Estimates for ideal, clean interfaces

Formula  Method  Remark  Result
Pm-3n Nb3Sn(110) on R-3m KLaS2(10-14)  ML-predicted r2SCAN+rVV10  this method failed a lab check: work of separation  ideal work of separation (W_sep) 1.5 J/m^2
xenon(110)/zirconium silicate (100)  ML-predicted r2SCAN+rVV10  -  ideal work of separation (W_sep) 0.2 J/m^2
Nb2Se3(10-1)/lead(110)  ML-predicted r2SCAN+rVV10  -  ideal work of separation (W_sep) 0.6 J/m^2
lithium niobate-structured lithium tantalate (11−20) covered by iridium(111)  ML-predicted r2SCAN+rVV10  this method failed a lab check: a work of adhesion's change between two substrates  separation work 1.4 J/m^2
bismuth oxide (10-1)/Sr2ZnN2(001)  ML-predicted r2SCAN+rVV10  -  ideal work of separation (W_sep) 0.8 J/m^2
Pm-3m PaIr3(100) on Pm-3m NiAl(110)  ML-predicted r2SCAN+rVV10  -  ideal work of separation (W_sep) 4.4 J/m^2
Im-3m Mo(110) on P3112 V6C5(0001)  ML-predicted r2SCAN+rVV10  -  ideal work of separation (W_sep) 6.1 J/m^2
molybdenum monocarbide (11-20)/RbLaSe2(0001)  ML-predicted r2SCAN+rVV10  this method failed a lab check: work of separation  ideal work of separation (W_sep) 0.3 J/m^2
cesium auride (110)/osmium diantimonide (010)  ML-predicted r2SCAN+rVV10  -  ideal work of separation (W_sep) 0.8 J/m^2
P213 CoSi(110) on I4/mmm Y2BiO2(001)  ML-predicted r2SCAN+rVV10  -  ideal work of separation (W_sep) 2.6 J/m^2
P63/mmc Zr(10-10) on P63/mmc Nb2GaC(10-10)  ML-predicted r2SCAN+rVV10  -  ideal work of separation (W_sep) 3.1 J/m^2
ruthenium(0001)/mercuric iodide (001)  ML-predicted r2SCAN+rVV10  this method failed a lab check: work of separation  ideal work of separation (W_sep) 1.4 J/m^2
Pm-3m MgAg(100) on Fm-3m HfN(100)  ML-predicted r2SCAN+rVV10  -  ideal work of separation (W_sep) 2.1 J/m^2
niobium diselenide (0001)/iron trigallide (111)  ML-predicted r2SCAN+rVV10  this method failed a lab check: work of separation  ideal work of separation (W_sep) 1.3 J/m^2
NdGa2(10-11)/Ni3Sn4(001)  ML-predicted r2SCAN+rVV10  -  ideal work of separation (W_sep) 2 J/m^2
dititanium nitride (110)/Pd3Te2(010)  ML-predicted r2SCAN+rVV10  -  ideal work of separation (W_sep) 3.6 J/m^2
silver(111)/scandium aluminate (100)  ML-predicted r2SCAN+rVV10  this method failed a lab check: work of separation  ideal work of separation (W_sep) 0.9 J/m^2
TaNi3(100)/SrAgP(0001)  ML-predicted r2SCAN+rVV10  this method failed a lab check: work of separation  ideal work of separation (W_sep) 2.3 J/m^2
Cmcm Pd3Te2(010) on R-3m RbSmS2(10-11)  ML-predicted r2SCAN+rVV10  this method failed a lab check: work of separation  ideal work of separation (W_sep) 0.7 J/m^2
YRh2(100)/calcium iodide (0001)  ML-predicted r2SCAN+rVV10  this method failed a lab check: work of separation  ideal work of separation (W_sep) 0.5 J/m^2
Nb3S4(10-10)/Mo3Te4(10-11)  ML-predicted r2SCAN+rVV10  -  ideal work of separation (W_sep) 1.2 J/m^2
Na(110) on Al-ended Nb2AlC(0001) (211 MAX structure)  ML-predicted r2SCAN+rVV10  this method has passed no lab check, and failed one on pairs that react  separation work 1.2 J/m^2
Ti3O(10-10)/Ta2GaC(0001)  ML-predicted r2SCAN+rVV10  -  ideal work of separation (W_sep) 4.2 J/m^2
Pm-3m RuAl(110) on P42/mnm CoGa3(111)  ML-predicted r2SCAN+rVV10  -  ideal work of separation (W_sep) 3.2 J/m^2